Compound & Symmetry & Case & Functional & Remark & Result \\
\hline
IrMn$_{8}$Pt$_{7}$ & I4/mmm & Mn–Ir exchange defect, charge: 0 & ML-r2SCAN meta-GGA & - & energy to exchange two nearby atoms 0.6 eV \\
La$_{0.45}$W$_{0.29}$Si$_{0.2}$Sr$_{0.06}$O$_{2}$ glass & - & - & ML-r2SCAN+rVV10 & a learned potential made the glass & formation energy -3.1 eV/atom \\
C$_{2}$HgLa$_{2}$ & I4/mmm & - & ML-r2SCAN meta-GGA & - & plasma frequency 3.2 eV \\
NdP$_{2}$Pd$_{2}$ & I4/mmm & (103) surface plane & ML-BEEF-vdW, on RPBE's structures & - & adsorption energy of H by BEEF-vdW 0.1 eV \\
GeInPt & R$\bar{3}$m & - & ML-r2SCAN meta-GGA & - & energy of formation -0.4 eV/atom \\
Al$_{0.6875}$In$_{0.3125}$N/In$_{0.1875}$Al$_{0.5625}$Ga$_{0.25}$N heterojunction on Al$_{0.9375}$Ga$_{0.0625}$N(10$\bar{1}$0) & - & - & ML-HSE06 with spin–orbit coupling & this method failed a lab check & electron barrier from the first layer into the second 0.3 eV \\
PdS$_{2}$ monolayer/TiC(100) & - & - & ML-r2SCAN+rVV10 & - & unrelaxed work of separation 0.6 J/m² \\
Ac2Ta3AlO12 & P2/c & - & ML-r2SCAN meta-GGA & without LO-TO splitting & top optical phonon 894 cm-1 \\